TiS3(001) [P2_1/m]/Si(100) [Fd-3m] interface
functional: ML-r²SCAN+rVV10
remark: this method failed a lab check
work per unit area to separate the interface into two free surfaces: 1.2 J m-2

Cu(110) [Fm-3m]/SrPd2(111) [Fd-3m] interface
functional: ML-r²SCAN+rVV10
remark: this method failed a lab check
work per unit area to separate the interface into two free surfaces: 2.4 J m-2

NbAu2(11-20) [P6/mmm]/Cu2CdSnS4(001) [I-42m] interface
functional: ML-r²SCAN+rVV10
remark: this method failed a lab check
work per unit area to separate the interface into two free surfaces: 1.6 J m-2

TaB2(10-11) [P6/mmm]/Si(111) [Fd-3m] interface
functional: ML-r²SCAN+rVV10
remark: this method failed a lab check
work per unit area to separate the interface into two free surfaces: 2.5 J m-2